At the ML-r²SCAN level, divanadium carbide (Pnma) shows a K/μ of 1.81. At the ML-r2SCAN+rVV10 level, In3Al3Ca3S8O4 (Cmcm) shows a K/μ of 2.30. According to ML-r2SCAN+rVV10, NaS2F12 (Amm2) has a K/μ of 3.17. At the ML-r²SCAN level, WSiIr6 (P4/mmm) shows a K/μ of 1.76. At the ML-r2SCAN+U level, Cu3S4 (I-4) shows a K/μ of 3.69. According to ML-r2SCAN+rVV10, Sb3H14Cl5N (Cc) has a K/μ of 2.35. At the ML-r²SCAN level, RuW2Ti (F-43m) shows a K/μ of 2.08. At the ML-r²SCAN level, SnAgSr2 (P2_1/m) shows a K/μ of 1.81. At the ML-r2SCAN+U level, Nb2CoBaO8 (P-1) shows a K/μ of 1.62. At the ML-r²SCAN level, Y2Pd3 (C2/m) shows a K/μ of 3.34. According to ML-r²SCAN, Ga3Ba (P6_3/mmc) has a K/μ of 2.67. At the ML-r²SCAN level, NbHf5C5 (C2/m) shows a K/μ of 1.41.